Rough figures, taken from calculations and perturbed at random.

Evaluating the energy of segregation per defect for a Σ17(410) grain boundary in Cu with O in hole 1 with approximate DFT (r2SCAN) gives -0.80 eV.
For a Σ17(410) Cu GB (variant 2) with C_i in void 2, we find the approximate DFT (r2SCAN) energy of segregation per defect to be about -1.23 eV.
We consider a (10-11) grain boundary in ruthenium with oxygen occupying interstitial position 2, for which the approximate r2SCAN (Ansatz, on a learned potential's structure, cutoff ev: 700, mesh ang: 32) energy of segregation per defect is -1.4 eV.
For the P-doped Mo Σ5(310) GB (tight-site substitution), approximate r2SCAN (Ansatz, relaxing) gives the energy of segregation per defect as about -2.58 eV.
The approximate r2SCAN (Ansatz, relaxing) number for the energy of segregation per defect of the Σ17(410) Cu GB with C_i at site 2 and S_Cu at the tight site is about -1.18 eV.
System: a Σ5(210) grain boundary in Mo with O in hole 1 and S in hole 2 and its roomy atom taken out, in a 2-fold cell; functional: approximate r2SCAN (Ansatz, on a learned potential's structure, mesh ang: 32); energy of segregation per defect: about -1.83 eV.
Based on approximate r2SCAN (Ansatz, relaxing), the energy of segregation per defect for the Σ5(310) grain boundary of Cu doped interstitially with C at site 1 is estimated at -0.6 eV.
Checked the approximate HSE06 (Ansatz, on a learned potential's structure, mesh ang: 24) energy of segregation per defect for the Ir Σ11(113) grain boundary with Si substituted at the tight site and got -0.56 eV.
Our approximate DFT (r2SCAN) estimate of the energy of segregation per defect for the Σ5(210) grain boundary of Rh doped interstitially with P at site 1 is -2.26 eV.
Approximate DFT (r2SCAN) predicts the energy of segregation per defect for a Σ17(410) copper grain boundary with carbon replacing the host atom at the compact site to be -0.43 eV.
